Calculated results with some random noise added

We ran approximate r²SCAN on interstitial In (In_i) diffusion in rhombohedral lanthanum aluminate (charge state +1) (remark: r2SCAN's barrier changed by -0.31 eV from the smaller supercell to the larger, so it may not be converged in the cell's size) and found that its migration energy in the (0 0 1) plane is 0.93 eV.

We ran approximate HSE on V_As-C_As in cubic boron arsenide (space group F-43m, No. 216) (remark: C_As–v_As(-1) can rearrange into a lower defect; v_As(0) can rearrange into a lower defect) and found that its E_bind for (C_As–V_As)′ from C_As′ + V_As^× (positive if bound) is 0.52 eV.

When Si_i-Te_Si in silicon is calculated with approximate HSE (remark: the host may rearrange around Te_Si–Si_i(0)), the E_bind for Fermi energy at the conduction band edge (positive if bound) is 1.82 eV.

We ran approximate HSE on interstitial Ge (Ge_i) diffusion in hexagonal lanthanum oxide (charge state 0) (remark: The lowest form's or the saddle's largest moves, in the smaller cell and then in HSE06, add up to over 0.8 Å, so HSE06's value is less sure) and found that its migration energy in the (0 0 1) plane is 1.1 eV.

We ran approximate HSE on Zn_Al-Zn_Al in aluminum nitride and found that its E_bind for (Zn_Al–Zn_Al)^× from Zn_Al^× + Zn_Al^× (positive if bound) is 0.41 eV.

When H_i-N_O in rutile tin dioxide (space group P42/mnm, No. 136) is calculated with approximate HSE, the E_bind for (N_O–H_i)^• from N_O^× + H_i^• (positive if bound) is 0.14 eV.

When the Mo–vacancy pair moving on the Ti sublattice in hcp titanium is calculated with approximate r²SCAN, the E_m (3D) is 0.37 eV.

We ran approximate HSE on V_Hf-Ta_Hf in monoclinic HZO (space group Pc, No. 7) (compositionally ordered alloy) (remark: the host may rearrange around Ta_Hf–v_Hf(0)) and found that its trap level E_t − E_v (−/0) is 2.06 eV.

We ran approximate HSE on F on C's site next to a vacancy of Si in 4H-SiC (space group P63mc) (remark: v_Si can rearrange into a lower defect) and found that its E_bind for (F_C–V_Si)^× from F_C^• + V_Si′ (positive if bound) is 4.01 eV.

When Sn_Si-C_Si in alpha-quartz silica (space group P3221, No. 154) is calculated with approximate HSE (remark: the host may rearrange around C_Si–Sn_Si(-1); the host may rearrange around C_Si–Sn_Si(-2)), the trap level E_t − E_v (2−/−) is 5.87 eV.

We ran approximate HSE on the Hf_Si defect in beta-silicon nitride (space group P63/m, No. 176) (remark: some electrons of Hf_Si(-2) may be the host's own) and found that its trap level E_t − E_v (2−/−) is 4.89 eV.

We ran approximate HSE on the V_Si defect in hafnon (hafnium silicate) (remark: v_Si(-4) may not be converged; v_Si can rearrange into a lower defect) and found that its trap level E_t − E_v (4−/−) is 2.9 eV.

When Cl on Te's site next to N on Te's site in ZnTe (space group F-43m) is calculated with approximate HSE, the E_bind for Fermi energy at the valence band edge (positive if bound) is 0.38 eV.

When Mg on Hf's site in monoclinic HfO2 (space group P21/c) is calculated with approximate HSE (remark: the host may rearrange around Mg_Hf(+1)), the trap depth E_c − E_t (0/+) is 5.42 eV.

When Ga_i-S_O in beta-gallium oxide is calculated with approximate HSE (remark: S_O–Ga_i(+5) may not be converged), the E_bind for (S_O–Ga_i)^••••• from S_O^•• + Ga_i^••• (positive if bound) is -1.06 eV.

When V_S-Ta_W in 2H-tungsten disulfide is calculated with approximate HSE, the E_bind for Fermi energy at the valence band edge (positive if bound) is -0.17 eV.

We ran approximate HSE on Mg_Cu-Mg_Cu in cubic cuprous oxide (space group Pn-3m, No. 224) and found that its E_bind for (Mg_Cu–Mg_Cu)^•• from Mg_Cu^• + Mg_Cu^• (positive if bound) is 0.25 eV.

We ran approximate r²SCAN on the W–vacancy pair moving on the Au sublattice in gold and found that its E_m (3D) is 1.88 eV.

When Al on Zn's site next to Cu on Zn's site in wurtzite ZnO (space group P63mc) is calculated with approximate HSE, the E_bind for neutral defects (positive if bound) is 0.23 eV.

When V_In-O_P in indium phosphide is calculated with approximate HSE (remark: O_P–v_In can rearrange into a lower defect; v_In can rearrange into a lower defect), the E_bind for Fermi energy at the conduction band edge (positive if bound) is 1.83 eV.

When interstitial Cl (Cl_i) diffusion in bixbyite indium oxide (charge state +1) is calculated with approximate r²SCAN, the E_m (3D) is 1.38 eV.

When O_i-Ge_Y in bixbyite yttrium oxide is calculated with approximate HSE (remark: the host may rearrange around Ge_Y–O_i(+3)), the E_bind for (Ge_Y–O_i)^••• from Ge_Y^• + O_i^•• (positive if bound) is 0.62 eV.

We ran approximate r²SCAN on interstitial In (In_i) diffusion in zinc-blende ZnS (charge state +1) and found that its E_m (3D) is 0.63 eV.

We ran approximate HSE on Sn_Ga-Mg_Ga in gallium arsenide and found that its E_bind for neutral defects (positive if bound) is 1.72 eV.

We ran approximate HSE on Li_i-V_Ge in germanium (remark: the atom fills the vacancy) and found that its E_bind for (V_Ge–Li_i)^× from V_Ge′ + Li_i^• (positive if bound) is 0.67 eV.

We ran approximate HSE on V_Ti-V_O in tetragonal strontium titanate (space group I4/mcm, No. 140) (remark: sensitive to the host's soft mode; the perfect host can distort, which the reference lacks; the host may rearrange around v_O–v_Ti(+2); a lower state of v_O–v_Ti(+2) may be missing; the host may rearrange around v_O–v_Ti(+1)) and found that its trap level E_t − E_v (+/2+) is 0.28 eV.

When Al on C's site next to Sn on C's site in C (space group Fd-3m) is calculated with approximate HSE, the trap level E_t − E_v (0/+) is 3.02 eV.

When V_Ga-Si_Sb in gallium antimonide is calculated with approximate HSE (remark: Si_Sb–v_Ga can rearrange into a lower defect), the trap depth E_c − E_t (2−/−) is 0.87 eV.

When interstitial Ru (Ru_i) diffusion in wurtzite beryllium oxide (charge state +1, unpaired electrons: 1) is calculated with approximate HSE, the migration energy in the (0 0 1) plane is 1.01 eV.

When Fe_Ga-B_Ga in gallium nitride is calculated with approximate HSE, the E_bind for neutral defects (positive if bound) is 0.08 eV.

We ran approximate r²SCAN on vanadium migration by the interstitial mechanism in CaF2 (space group Fm-3m) (fluorite-type, charge +3, unpaired electrons: 2) (remark: r2SCAN's barrier changed by -0.44 eV from the smaller supercell to the larger, so it may not be converged in the cell's size) and found that its E_m (3D) is 2.61 eV.

When interstitial Fe (Fe_i) diffusion in ordered zinc-blende SiGe (charge state 0, unpaired electrons: 2) is calculated with approximate HSE (remark: The search reached its limit of time before it had tried every likely hop, so a lower path is likelier than usual), the E_m (3D) is 0.43 eV.